# Values estimated by a neural network for possibly hypothetical materials (not calculations)

Ba2Sr2Mn7BiO14 (Cm) (at 300 K) was studied in ML-r2SCAN+U, where its phonon thermal conductivity of the isotopically pure crystal equals 1.83 W m-1 K-1.
Ge2Pd3Ru (P4mm, no. 99) was studied in ML-r2SCAN, where its predicted electronic band gap equals 0.00 eV.